Surrogate-model predictions

With ML-predicted r2SCAN+rVV10, we obtain for a film of Nb₂O₅(100) on ZnO₂H₂(010) an ideal work of separation (W_sep) of 1.2 J m-2.